Within ML-r²SCAN+rVV10 shifted to the HSE06 gap, Li2Au2SnS4 (#70) is found to have a direct absorption at 589 nm of 0.0 per μm. Within ML-r²SCAN+rVV10 shifted to the HSE06 gap, TlGaCl4 (P-1) is found to have a direct absorption at 589 nm of 0.0 per μm. Within ML-r²SCAN shifted to the HSE06 gap, CsRbF6 (R-3) is found to have a direct absorption at 589 nm of 0.0 per μm. Li2TcI6 (#148) was studied in ML-r²SCAN+rVV10 shifted to the HSE06 gap, where its direct absorption at 589 nm equals 12.4 per μm. FrNbF6 (#148) was studied in ML-r²SCAN shifted to the HSE06 gap, where its direct absorption at 589 nm equals 0.0 per μm. Within ML-r²SCAN shifted to the HSE06 gap, Ca7Ge8O22F2 (#58) is found to have a direct absorption at 589 nm of 0.0 per μm. Within ML-r²SCAN shifted to the HSE06 gap, DyPtF7 (P21/c) is found to have a direct absorption at 589 nm of 0.0 per μm. Within ML-r²SCAN shifted to the HSE06 gap, Sr(BrO3)2 (#43) is found to have a direct absorption at 589 nm of 0.0 per μm. Nb3O7Cl (#62) was studied in ML-r²SCAN shifted to the HSE06 gap, where its direct absorption at 589 nm equals 0.0 per μm. Within ML-r²SCAN shifted to the HSE06 gap, Sr5La2O8 (#139) is found to have a direct absorption at 589 nm of 0.0 per μm. Rb3KSe2O8 (#164) was studied in ML-r²SCAN shifted to the HSE06 gap, where its direct absorption at 589 nm equals 0.0 per μm. Within ML-r²SCAN shifted to the HSE06 gap, Ba4(HF2)(PF6)3F4 (#2) is found to have a direct absorption at 589 nm of 0.0 per μm. Within ML-r²SCAN shifted to the HSE06 gap, WP2S4 (#10) is found to have a direct absorption at 589 nm of 6.5 per μm. Within ML-r²SCAN shifted to the HSE06 gap, CsHS2O6F2 (#15) is found to have a direct absorption at 589 nm of 0.0 per μm. Within ML-r²SCAN shifted to the HSE06 gap, Rb4TlF5 (#79) is found to have a direct absorption at 589 nm of 0.0 per μm. Pb2In(PO4)(P2O7) (#14) was studied in ML-r²SCAN shifted to the HSE06 gap, where its direct absorption at 589 nm equals 0.0 per μm. FrNdNb2O7 (P4/mmm) was studied in ML-r²SCAN shifted to the HSE06 gap, where its direct absorption at 589 nm equals 0.0 per μm. As2SeS2 (R-3m) was studied in ML-r²SCAN+rVV10 shifted to the HSE06 gap, where its direct absorption at 589 nm equals 46.1 per μm. Rb2KIrF6 (Fm-3m) was studied in ML-r²SCAN shifted to the HSE06 gap + spin-orbit coupling, where its direct absorption at 589 nm equals 0.0 per μm. Na2MgH4 (#142) was studied in ML-r²SCAN shifted to the HSE06 gap, where its direct absorption at 589 nm equals 0.0 per μm. Tl4CdU3O12 (#229) was studied in ML-r²SCAN shifted to the HSE06 gap + spin-orbit coupling, where its direct absorption at 589 nm equals 0.0 per μm. Within ML-r²SCAN+rVV10 shifted to the HSE06 gap, Ba2ZrTiS6 (P21/c) is found to have a direct absorption at 589 nm of 25.2 per μm. NaBaLaS3 (#12) was studied in ML-r²SCAN shifted to the HSE06 gap, where its direct absorption at 589 nm equals 0.0 per μm. Li2TlScO4 (#121) was studied in ML-r²SCAN shifted to the HSE06 gap, where its direct absorption at 589 nm equals 0.0 per μm. CsK3Li8Sb2P2 (#8) was studied in ML-r²SCAN+rVV10 shifted to the HSE06 gap, where its direct absorption at 589 nm equals 1.9 per μm. Within ML-r²SCAN+U shifted to the HSE06 gap, YScSnO6 (P42nm) is found to have a direct absorption at 589 nm of 0.0 per μm. Within ML-r²SCAN+rVV10 shifted to the HSE06 gap, C22H34Al2N2 (#2) is found to have a direct absorption at 589 nm of 0.0 per μm. Within ML-r²SCAN+rVV10 shifted to the HSE06 gap, BaZn(CN2)2 (Pbca) is found to have a direct absorption at 589 nm of 0.0 per μm. Within ML-r²SCAN shifted to the HSE06 gap, Tl2TiF8 (#12) is found to have a direct absorption at 589 nm of 0.0 per μm. K2BaAl3F14 (#6) was studied in ML-r²SCAN shifted to the HSE06 gap, where its direct absorption at 589 nm equals 0.1 per μm. pyrochlore Y2Ru2O7 was studied in ML-r²SCAN shifted to the HSE06 gap, where its direct absorption at 589 nm equals 9.8 per μm. CaMgAsF (#5) was studied in ML-r²SCAN shifted to the HSE06 gap, where its direct absorption at 589 nm equals 0.0 per μm.